Surrogate-model predictions

According to ML-r2SCAN+rVV10, hexagonal AuSn(101̄1)/rhombohedral Bi₄Se₃(0001) has a work of separation of 0.75 J/m².
According to ML-r2SCAN+rVV10, P21/m MoTe2(001) on P63/mmc Ru(0001) has a work of separation of 1.84 J/m².
At the ML-r2SCAN+rVV10 level, tetragonal Cu₂CdSiTe₄(001)/cubic SrZrO₃(110) shows a work of separation of 0.65 J/m².
According to ML-r2SCAN+rVV10, P-62m Yb3Si5(10-11) on Cmcm ScSi(010) has a work of separation of 1.63 J/m².
According to ML-r2SCAN+rVV10, P21/m NbSe3(001) on Fm-3m NaF(100) (remark: this method failed a lab check: work of separation) has a work of separation of 0.26 J/m².
According to ML-r2SCAN+rVV10, Aem2 Ta3S2(010) on P4/mmm TiAl(101) has a work of separation of 1.64 J/m².
According to ML-r2SCAN+rVV10, cubic LuPd(110)/tetragonal Ta₂Si(101) has a work of separation of 3.01 J/m².
According to ML-r2SCAN+rVV10, monoclinic HfSe₃(101)/tetragonal La₂O₂Te(101) has a work of separation of 0.53 J/m².
According to ML-r2SCAN+rVV10, InSe(0001) [P6₃/mmc]/tetragonal HfO₂(101) has a work of separation of 0.29 J/m².
According to ML-r2SCAN+rVV10, tetragonal CrO₂(100)/cubic LuNiSb(100) (remark: this method failed a lab check: work of separation) has a work of separation of 2.62 J/m².
At the ML-r2SCAN+rVV10 level, rhombohedral Bi(011̄2)/cubic Nb(110) shows a work of separation of 2.55 J/m².
At the ML-r2SCAN+rVV10 level, hexagonal Ru(101̄1)/cubic Mg₂Si(110) (remark: this method failed a lab check: work of separation) shows a work of separation of 3.43 J/m².